- Sr₂Pt₂Ga (C2/c, no. 15): ML-r²SCAN estimated band gap 0.00 eV
- GaZr/amorphous HfO₂, with 4.5 O/nm² at the interface: ML-r²SCAN (remark: a learned potential made the glass; this method failed a lab check) effective work function 3.83 eV
- NaInGeSiP₄ (I-4, no. 82): ML-HSE06 estimated band gap 1.77 eV
- BiOF (Pnma, no. 62), at 300 kelvin: ML-r²SCAN+rVV10 isotopically pure lattice thermal conductivity 2.25 W/(m K)
- NiAg on amorphous SiO2: ML-r²SCAN (remark: a learned potential made the glass; this method failed a lab check) effective work function 4.00 eV
- P21212 As2SO6(001) on Fm-3m MgSe(100): ML-r²SCAN+rVV10 with HSE06 band edges valence offset (film less substrate) -3.07 eV
- Ca3(BO3)P (P63/mmc): ML-r²SCAN electronic permittivity by r2SCAN 4.46
- a-GeSiSe (atomic ratio Ge:Si:Se = 13:15:72): ML-HSE06 (remark: a learned potential made the glass) estimated gap without tail states 2.53 eV
- TlBiTe₂ (R-3m, no. 166), temperature: 300: ML-r²SCAN mean lattice thermal conductivity with one isotope of each element at 300 K by the Boltzmann equation in r2SCAN 0.86 W/(m K)
- Co (0001)/ML BiOCl junction: ML-r²SCAN+rVV10 with HSE06 band edges (remark: this method failed a lab check) electron barrier -0.31 eV
- TiNi₆Sn₂Se₈S (P-1, no. 2): ML-r²SCAN+rVV10 shear modulus 31.9 GPa
- I41md NbP(001) on Fd-3m Si(110), fit 2: ML-r²SCAN+rVV10 (remark: this method failed a lab check) work of separation 3.75 J/m²